Task: estimate the ML-r2SCAN+rVV10 result for Bi2In2S5 in P-3m1.
Answer: cohesive energy Ec including the spin-orbit interaction 3.15 eV atom⁻¹

Q: What does ML-r2SCAN+rVV10 give for C7H11MnN2O4P in P2_1?
A: The energy separation to the next valence band of the same spin is 0.008 eV.

Task: estimate the ML-r2SCAN result for Mn3Fe2N5 in Immm.
Answer: density of states at the Fermi level 0.298 per eV per atom

Q: What does ML-r2SCAN+rVV10 shifted to the HSE06 gap give for Sc2AlIn3Te9 in Cc?
A: The direct optical absorption onset E_onset at 1 μm⁻¹ is 1.68 eV.

Task: estimate the ML-r2SCAN result for Ni6Sn2C in Fm-3m.
Answer: interband ε2 at 5 eV 10.3

Task: estimate the ML-r2SCAN+rVV10 shifted to the HSE06 gap result for CsNa2PrCl6 in R3.
Answer: ordinary refractive index at 589 nm 1.66

Q: What does ML-DD-r2SCANH with spin-orbit coupling give for LuCdO2I in I4mm?
A: The bandgap difference (lowest direct − fundamental, DD-r2SCANH) is 0.207 eV.

Q: What does ML-r2SCAN give for V8Si9Ir6Ru7 in Pm?
A: The minimum unscreened ħω_p over polarizations is 1.49 eV.

Q: What does ML-r2SCAN with HSE06 band edges give for the Al_Zn defect in AgZn3GaS5 in P1 (remark: further charges may be stable)?
A: The donor ionization energy (1+/0) is 0.02 eV.

Task: estimate the ML-r2SCAN+U+rVV10 result for B6H20CuWS16 in P-1.
Answer: energy separation to the next valence band of the same spin 0.228 eV

Task: estimate the ML-r2SCAN result for SMgCu4 in P4/mmm (remark: probably metallic, and in good metals electrons carry most of the heat).
Answer: minimum lattice contribution to the thermal conductivity 0.84 W m⁻¹ K⁻¹

Task: estimate the ML-r2SCAN result for TmTiPt in P4/nmm.
Answer: longitudinal wave velocity 3.95 km/s